ML-r2SCAN+rVV10 shifted to the HSE06 gap gives MgBrI [P21/m] an index of refraction for c-polarized light (589 nm) of 1.99.